A fitted model's guesses for materials that may not exist

With ML-r2SCAN+rVV10, we obtain for I4/mmm BaO2(001) on P-3m1 BaMg2As2(0001) (remark: this method failed a lab check) a work of separation of 0.86 J m-2. With ML-r²SCAN, we obtain for a NbB2/ZnTe(110) Schottky junction a specific interface energy γ_i of 1.39 J m-2.